Learned estimates of DFT results for possibly hypothetical materials.

monolayer Sb2Te3 on Sn(100) was studied in ML-r2SCAN+rVV10, where its work per unit area to rigidly separate the interface equals 0.44 J m-2. 1L InSe/Ru(10-11) was studied in ML-r2SCAN+rVV10, where its work per unit area to rigidly separate the interface equals 3.56 J m-2. 1L WSi2N4/TiN(100) was studied in ML-r2SCAN+rVV10, where its work per unit area to rigidly separate the interface equals 0.46 J m-2. monolayer PtSe2 on As(0001) was studied in ML-r2SCAN+rVV10, where its work per unit area to rigidly separate the interface equals 0.29 J m-2. 1L MoSe2/PdBi2 was studied in ML-r2SCAN+rVV10, where its work per unit area to rigidly separate the interface equals 0.36 J m-2. 1L MoTe2/Tl(10-10) was studied in ML-r2SCAN+rVV10, where its work per unit area to rigidly separate the interface equals 0.43 J m-2. Within ML-r2SCAN+rVV10, 1L SnS2/NiTe2 is found to have a work per unit area to rigidly separate the interface of 0.28 J m-2. Within ML-r2SCAN+rVV10, 1L phosphorene/Re(0001) is found to have a work per unit area to rigidly separate the interface of 3.81 J m-2. 1L ZrS2/TiC(100) was studied in ML-r2SCAN+rVV10, where its work per unit area to rigidly separate the interface equals 0.63 J m-2. Within ML-r2SCAN+rVV10, 1L PtTe2/Y(10-10) is found to have a work per unit area to rigidly separate the interface of 2.87 J m-2. 1L arsenene/NiSi2(111) was studied in ML-r2SCAN+rVV10, where its work per unit area to rigidly separate the interface equals 0.73 J m-2. Within ML-r2SCAN+rVV10, monolayer MoSi2N4 on Mo(111) is found to have a work per unit area to rigidly separate the interface of 0.54 J m-2. 1L GeSe/VSe2 was studied in ML-r2SCAN+rVV10, where its work per unit area to rigidly separate the interface equals 0.37 J m-2. Within ML-r2SCAN+rVV10, 1L Sb2Te3/TiN(110) is found to have a work per unit area to rigidly separate the interface of 1.62 J m-2. 1L ZrS3/Pt(110) was studied in ML-r2SCAN+rVV10, where its work per unit area to rigidly separate the interface equals 2.29 J m-2. 1L GaSe/ZrTe2 was studied in ML-r2SCAN+rVV10, where its work per unit area to rigidly separate the interface equals 0.24 J m-2. Within ML-r2SCAN+rVV10, 1L WSi2N4/NbC(100) is found to have a work per unit area to rigidly separate the interface of 0.43 J m-2. Within ML-r2SCAN+rVV10, monolayer GaTe on Nb(110) is found to have a work per unit area to rigidly separate the interface of 1.38 J m-2. Within ML-r2SCAN+rVV10, 1L α-In2Se3 (tetrahedral In down)/Zn(10-10) is found to have a work per unit area to rigidly separate the interface of 0.31 J m-2. 1L MoSSe (Se side down)/Mo(111) was studied in ML-r2SCAN+rVV10, where its work per unit area to rigidly separate the interface equals 1.58 J m-2. monolayer Bi2Te3 on ZrSiS was studied in ML-r2SCAN+rVV10, where its work per unit area to rigidly separate the interface equals 0.31 J m-2. 1L ZrS2/Pd(111) was studied in ML-r2SCAN+rVV10, where its work per unit area to rigidly separate the interface equals 1.60 J m-2. 1L ZrS3/Tl(10-10) was studied in ML-r2SCAN+rVV10, where its work per unit area to rigidly separate the interface equals 0.43 J m-2. Within ML-r2SCAN+rVV10, monolayer WS2 on CoSi2(110) is found to have a work per unit area to rigidly separate the interface of 0.45 J m-2.